Estimated by a model fitted to DFT

According to ML-r2SCAN, migration of interstitial Sc in ZrO2 in P21/c (monoclinic, charge +3) has a diffusion barrier of 2.23 eV.
At the ML-estimated HSE06 level, the C_O-Cu_Sn pair in litharge-type SnO shows a E_B (neutral) of 0.72 eV.
According to estimated HSE06, the 1NN complex of a single In atom replacing Ga with an interstitial Mn atom in zinc-blende GaAs in F-43m (remark: shallow levels aren't counted) has a transition level above valence band (+2/+1) of 0.33 eV.
At the surrogate HSE06 level, the P_N-Sn_Al complex in wurtzite AlN shows a pair binding energy (P_N(+1) + Sn_Al(+1) → P_N–Sn_Al(+2)) of -0.37 eV.
At the ML-r2SCAN level, interstitial Pt diffusion in BN in F-43m (zinc-blende, charge 0) shows a kinetic barrier to long-range diffusion of 1.53 eV.
At the ML-predicted HSE06 level, B_int(-1) in LiTaO3 in R3c (rhombohedral) shows a hopping barrier for long-range diffusion of 1.46 eV.
At the ML-HSE06 level, an extra F atom between lattice sites and a single Pd atom replacing Si on neighbouring sites in silicon shows a binding energy of the neutral pair of 1.34 eV.
At the ML-estimated r2SCAN level, migration of interstitial Cl in GaN in P63mc (wurtzite, charge +3) shows a migration barrier of 1.58 eV.
According to ML-estimated HSE06, interstitial Sr diffusion in InGaZnO4 in P2/m (ordered crystalline, charge +2) has an activation energy for migration of 1.29 eV.
At the ML-predicted HSE06 level, the Ge-on-Si substitution in the first coordination shell of the Ca-on-Si substitution in β-Si3N4 in P63/m shows a binding energy with pair and constituents neutral of 0.23 eV.
At the ML-predicted HSE06 level, the 1NN complex of an interstitial Ni atom with the Mn_Ge substitutional defect in Ge-I shows an energy released by the reaction Mn_Ge(0) + Ni_i(0) → Mn_Ge–Ni_i(0) of 0.37 eV.
At the ML-predicted HSE06 level, the Cu interstitial as a nearest neighbour of As occupying one Si site in 4H-SiC shows a binding energy (positive if they attract) (As_Si(+1) + Cu_i(-1) → As_Si–Cu_i(0)) of 0.69 eV.
At the estimated HSE06 level, Na on Al's site next to Si on Al's site in theta-Al2O3 in C2/m shows a complex binding energy with E_F at the conduction band's bottom of 0.44 eV.
According to ML-HSE06, Lu on the Si site paired with a Mg_Ge substitution in SiGe, ordered as zinc blende (the real alloy is random) (remark: shallow levels aren't counted) has a position of the -1/-2 level above the VBM of 0.92 eV.
According to ML-HSE06, substitutional Na on the In site paired with substitutional Na on the In site at nearest-neighbour distance in bixbyite In2O3 has a binding energy (positive if they attract) (between neutral defects) of 1.79 eV.
According to surrogate HSE06, the Br_O-Cu_i pair in cubic Sc2O3 (remark: shallow levels aren't counted) has a transition level above valence band (+3/+2) of 1.97 eV.
At the ML-estimated HSE06 level, In occupying one Hf site as a nearest neighbour of the Cd_Hf substitutional defect in m-HfO2 shows a binding energy (positive if they attract) (Cd_Hf(+1) + In_Hf(0) → Cd_Hf–In_Hf(+1)) of 0.67 eV.
At the ML-HSE06 level, W in place of one Ga atom next to a Be interstitial in β-Ga2O3 (remark: shallow levels aren't counted) shows a transition level above valence band (+5/+4) of 1.34 eV.
At the ML-HSE06 level, Sr on Si's site next to a vacancy of O in orthorhombic Si2N2O (remark: shallow levels aren't counted) shows a transition level for -1/-2 relative to the VBM of 3.76 eV.
According to ML-estimated HSE06, the -2 state of the interstitial S atom in CaF2 (fluorite-type) has a rate-limiting migration barrier of 1.02 eV.
According to ML-estimated HSE06, the 1NN complex of C at an interstitial site with the Sr-on-Be substitution in wurtzite BeO has a binding energy (positive if they attract) (Sr_Be(0) + C_i(0) → Sr_Be–C_i(0)) of 1.03 eV.
At the ML-estimated HSE06 level, the nearest-neighbour configuration of H at an interstitial site and Zn on the La sublattice in hexagonal La2O3 shows a neutral binding energy of 4.88 eV.
According to ML-estimated HSE06, a complex of niobium replacing a tin atom and niobium substituting for tin in rutile SnO2 in P42/mnm has a neutral-state association energy of -0.18 eV.
According to ML-predicted HSE06, the interstitial W atom carrying total charge +4 in HfSiO4 (zircon-type) has a migration barrier of 1.38 eV.
According to ML-predicted HSE06, B on Al's site next to C on As's site in zinc-blende AlAs has a pair binding energy at total charge -1 of -0.37 eV.
According to ML-estimated r2SCAN, Ru substituting Ni and migrating via a Ni vacancy in Ni (fcc) has a migration barrier of 1.4 eV.
According to ML-estimated HSE06, hafnium on the zinc site paired with phosphorus replacing a zinc atom in wurtzite ZnO has a binding energy (positive if they attract) (Hf_Zn(+2) + P_Zn(+1) → Hf_Zn–P_Zn(+3)) of -0.62 eV.
At the estimated HSE06 level, Hf on W's site next to Te on S's site in 2H-WS2 in P63/mmc (remark: shallow levels aren't counted) shows a -1/-2 level, VBM-referenced of 0.64 eV.
At the estimated HSE06 level, Sn_i in the +4 charge state in rhombohedral LaAlO3 shows a migration energy of 2.16 eV.
At the ML-HSE06 level, Hf replacing a Si atom paired with substitutional Li on the Si sublattice in α-quartz SiO2 shows a reaction energy gain for Hf_Si(0) + Li_Si(-1) → Hf_Si–Li_Si(-1) of 1.76 eV.
At the surrogate HSE06 level, the nearest-neighbour configuration of F occupying one O site and the Cu_i defect in HfZrO4 in Pc (an ordered alloy) shows a binding energy with pair and constituents neutral of 1.1 eV.
According to estimated HSE06, Ag on W's site next to interstitial F in bulk 2H-WSe2 has a binding energy at E_F = the valence band's top of 0.65 eV.